Output of a DFT surrogate for real and hypothetical materials (not first-principles results)

compound & space group & case & theory & remark & result \\
\hline
orthorhombic NbPt$_2$Ca$_6$ & Immm & - & ML-r2SCAN & - & plasma frequency 1.89 eV \\
triclinic C$_5$H$_7$N$_{11}$O$_6$(001) surface & P-1 & from the bulk band edges & ML-HSE06 & - & ionization potential 7.38 eV \\
Si(001) covered by ErAu & - & - & ML-r2SCAN with HSE06 band edges & this method failed a lab check; 4f levels left out & barrier height Φ$_{Bn}$ 0.14 eV \\
ScRh3 on Si(110) & - & - & ML-r2SCAN & - & interface energy per unit area -1.82 J/m2 \\